Wherever a method is named below, the value is a machine-learned estimate of what it would give, not a calculation or measurement. Some random noise has been added.

Turning to a vacancy of O next to Si on O's site in rutile TiO2 (P42/mnm), the estimated HSE06 Eb (energy released on pairing) for neutral pair from neutral constituents amounts to -0.41 eV.
The estimated HSE06 functional places the binding energy (neutral pair relative to its separate neutral parts, positive if bound) for an adsorbed titanium atom next to an adsorbed gold atom in 1L molybdenum disulfide at 3.0 eV.
This section concerns S at the Te position neighboring a Hf interstitial defect in zinc-blende cadmium telluride, whose pair binding energy (neutral defects, positive if bound) in estimated HSE06 is 0.51 eV.
The binding energy (positive if they attract) (between neutral defects) that estimated HSE06 assigns to Fe on Hf's site next to interstitial W in HfO2 (Pca21) is 8.4 eV.
Within estimated HSE06, the binding energy (neutral defects, energy cost of separating the pair) for an interstitial sulfur atom adjacent to a silicon-for-oxygen substitution (S_i–Si_O) in rutile germanium dioxide (P42/mnm, tetragonal) comes to 4.5 eV.
Evaluating the association energy (positive = bound) for neutral pair from neutral constituents for the C–vacancy complex (C_{O}–V_{Sr}) in tetragonal SrTiO₃ with estimated HSE06 gives about 1.7 eV.
The estimated HSE06 prediction for the E$_{bind}$ (neutral defects, energy cost of separating the pair) of a complex of the Cl interstitial and a Nb-for-Zr substitution (Cl$_{\mathrm{i}}$–Nb$_{\mathrm{Zr}}$) in monoclinic O$_{2}$Zr (#14) is 4.1 eV.
Estimated HSE06 predicts the E_bind (neutral defects, positive means attraction) for As on Si's site next to interstitial Ti in 3C-SiC (F-43m) to be about 0.9 eV.
Method: estimated HSE06; property: association energy (energy released on pairing) for neutral pair from neutral constituents; structure: the Na_i–P_O center in o-HfO2 (Pca2_1, orthorhombic); value: 3.1 eV.
